Surrogate-model predictions

Calculations on a (110)-oriented Ag2 O4 Sr1 surface (space group P4$_2$/mmc, #131) (from the bulk band edges) with ML-HSE06 yield an ionization potential of 6.71 eV.

With ML-r2SCAN+rVV10, we obtain for Ba5 Mn1 Pb1 S7 (space group P$\bar{3}$1m, #162) an estimated band gap of 1.88 eV.